Approximate values from a learned model (not calculations).

crystal & symmetry & method & average electron effective mass [m₀] \\
\hline
Ca$_2$MnGeO$_6$ & P2$_1$/c, monoclinic & ML-r²SCAN+U & 0.89 \\
CaBe(CO$_3$)$_2$ & C222$_1$, orthorhombic & ML-r2SCAN meta-GGA & 1.90 \\